ML-r2SCAN+rVV10 gives Ba₃TeS₂ [No. 71] a mean electron effective mass of 0.42 electron masses.
ML-r2SCAN gives In₃O₃(PO₄) [No. 160] a mean electron effective mass of 0.32 electron masses.